Estimates, from a fitted model

Columns: ML-estimated lattice thermal conductivity [W/(m K)]; ML-estimated formation enthalpy [eV/atom]; ML-estimated mean atomic volume [Å³]; ML-estimated room-temperature thermal conductivity [W/mK]
NbAlOs2: 11 -0.53 14.58 10
Ti₅Fe₀.₄Sb₂.₆: 4.4 -0.60 18.31 3.4
Ca₀.₀₉₁Pr₀.₈₁₉Fe₄Sb₁₁.₉₇: 1.2 -0.21 22.4 1.6
Al1.25Ga0.75Ge2O7 [C2/c]: 7.5 -2.41 11.87 6.4
Rb₄GeAs₆: 0.52 -0.47 33.2 0.73
PrCdIn₃: 1.6 -0.44 25.2 20
PS₃: 3.0 -0.24 25.3 3.5
MnAg₃Se₆: 0.64 -0.23 23.0 0.70
orthorhombic KTmGeS₄ [P2₁2₁2₁]: 1.4 -1.44 24.9 1.3
CoSnW: 4.4 0.05 16.22 7.7
CePd0.6Ir0.4Ge: 2.6 -0.97 20.8 1.7
La₀.₈₉Fe₃.₉Sr₀.₁Sb₁₂.₀₂: 1.5 -0.23 22.6 1.8
Tb2Ga2C2S9: 1.3 -1.04 21.0 1.2
NaSr₆BeGa₂Sb₇: 1.0 -0.83 30.9 1.0
KAlSe₂: 1.4 -1.35 28.3 1.6
PNiSe: 7.2 -0.38 15.54 18
SmMg2Ti9Sn3Bi5: 2.8 -0.45 21.5 1.4
rhombohedral Bi₀.₂₃Sb₁.₇₇Te₃ [R3̄m]: 1.0 -0.13 32.1 1.2
NiSb6Pd [Im-3]: 2.0 -0.23 23.9 12
EuAuSi: 3.6 -0.78 22.1 9
HoHSe0.8S0.2: 6.4 -1.57 16.51 3.0
S0.0089La0.8811Fe4Sb12.02: 1.5 -0.22 22.4 1.8
orthorhombic Ba₀.₁Ge₀.₉Se [Pnma]: 0.9 -0.46 25.0 0.73
cubic Pt₀.₉₆Ir₀.₀₄Sb₂ [Pa3̄]: 6.1 -0.54 22.3 5.7